At the ML-r²SCAN level, CsVO(SO4)2 (space group P21/c, No. 14) shows an effective mass of holes of 21 m_0.
At the ML-r2SCAN+rVV10 level, LaBiAt2S2 (space group P21/m, No. 11) shows an effective mass of holes of 1.1 m_0.
According to ML-r²SCAN, Ra3In2MoO9 (space group P-3m1, No. 164) has an effective mass of holes of 2.1 m_0.
According to ML-r2SCAN+U, KMn2(PO4)3 (space group R-3c, No. 167) has an effective mass of holes of 2.9 m_0.